tetragonal LiHg₂AlSe₄ (lithium mercury aluminum selenide) (space group I4̄2m) | ML-DD-r2SCANH with spin-orbit coupling | DD-r²SCANH direct–fundamental gap difference E_g,dir − E_g 0.000 eV
orthorhombic Cs-Pd-Bi compound Cs₂PdBi₂ (space group Cmcm) | ML-DD-r2SCANH with spin-orbit coupling | DD-r²SCANH direct–fundamental gap difference E_g,dir − E_g 0.143 eV
KLiNaGaF6 (space group F-43m) | ML-DD-r2SCANH with spin-orbit coupling | DD-r²SCANH direct–fundamental gap difference E_g,dir − E_g 0.001 eV
monoclinic Ag₂SrO₂ (silver strontium oxide) (space group C2/c) | ML-DD-r2SCANH with spin-orbit coupling | DD-r²SCANH direct–fundamental gap difference E_g,dir − E_g 0.102 eV
monoclinic MgGe₄O₉ (space group C2) | ML-DD-r2SCANH with spin-orbit coupling | DD-r²SCANH direct–fundamental gap difference E_g,dir − E_g 0.016 eV
tetragonal Ba₄Tc₃O₁₀ (barium technetium oxide) (space group I4/mmm) | ML-DD-r2SCANH with spin-orbit coupling | DD-r²SCANH direct–fundamental gap difference E_g,dir − E_g 0.066 eV
orthorhombic SbScO₄ (space group Cmmm) | ML-DD-r2SCANH with spin-orbit coupling | DD-r²SCANH direct–fundamental gap difference E_g,dir − E_g 0.000 eV
monoclinic TaV₃Zn₈Bi₄O₂₄ (space group P2₁) | ML-DD-r2SCANH with spin-orbit coupling | DD-r²SCANH direct–fundamental gap difference E_g,dir − E_g 0.033 eV
orthorhombic Sc₂Ho₄O₉ (scandium holmium oxide) (space group Pbam) | ML-DD-r2SCANH with spin-orbit coupling (remark: 4f levels left out) | DD-r²SCANH direct–fundamental gap difference E_g,dir − E_g 0.014 eV
LiInS2 (space group Pna21) | ML-DD-r2SCANH with spin-orbit coupling | DD-r²SCANH direct–fundamental gap difference E_g,dir − E_g 0.000 eV
orthorhombic LuHf₂TiN₅ (lutetium hafnium titanium nitride) (space group Cmc2₁) | ML-DD-r2SCANH with spin-orbit coupling | DD-r²SCANH direct–fundamental gap difference E_g,dir − E_g 0.291 eV
AgGa2AsTe2 (space group Cm) | ML-DD-r2SCANH with spin-orbit coupling | DD-r²SCANH direct–fundamental gap difference E_g,dir − E_g 0.000 eV